Estimated by a model fitted to DFT

* Cmcm HfSi2(001) on Fm-3m RbI(100): estimated r2SCAN+rVV10 (remark: this method failed a lab check: work of separation) work of separation 0.37 J m⁻²
* BaHCl(001)/cubic CuI(100) interface: estimated r2SCAN+rVV10 work of separation 0.35 J m⁻²
* LaH2(110)/NaInSe2(01-12) interface: estimated r2SCAN+rVV10 (remark: this method failed a lab check: work of separation) work of separation 1.81 J m⁻²
* Bi4Se3(0001)/Ag5SbS4(110) interface: estimated r2SCAN+rVV10 (remark: this method failed a lab check: work of separation) work of separation 0.38 J m⁻²
* PrH2(111)/Ti2N(111) interface: estimated r2SCAN+rVV10 work of separation 2.03 J m⁻²
* MgPd(110)/RbErS2(0001) interface: estimated r2SCAN+rVV10 (remark: this method failed a lab check: work of separation) work of separation 0.29 J m⁻²
* P4/mmm CuAu(001) on Pnma PbBi2S4(001): estimated r2SCAN+rVV10 (remark: this method failed a lab check: work of separation) work of separation 1.81 J m⁻²
* Pm-3n Nb3Ge(100) on R-3c LaAlO3(01-12): estimated r2SCAN+rVV10 (remark: this method failed a lab check: work of separation) work of separation 2.63 J m⁻²
* Bi(0001)/Ti2GaN(0001) interface: estimated r2SCAN+rVV10 work of separation 1.72 J m⁻²
* TlBiS2(10-14)/CuGaO2(01-12) interface: estimated r2SCAN+rVV10 work of separation 0.66 J m⁻²
* Ra(100)/LiI(100) interface: estimated r2SCAN+rVV10 (remark: this method failed a lab check: work of separation) work of separation 0.36 J m⁻²
* Pt3Sn(111)/ZrO2-terminated cubic perovskite-type BaZrO3(001): estimated r2SCAN+rVV10 (remark: this method failed a lab check: a work of adhesion's change between two substrates) work of separation 1.14 J m⁻²